Estimated by a model fitted to DFT

* cubic Mo3Si (100)/fcc Au (111) stack: ML-predicted r2SCAN+rVV10 W_sep 3.06 J/m2
* R3m CsGeI3(11-20) on R-3 CaSnO3(01-12): ML-predicted r2SCAN+rVV10 W_sep 0.54 J/m2
* fcc Rh (111)/tetragonal W2B (211) stack: ML-predicted r2SCAN+rVV10 W_sep 5.7 J/m2
* cubic Ba3SnO (100)/C15 YRh2 (100) stack: ML-predicted r2SCAN+rVV10 W_sep 2.49 J/m2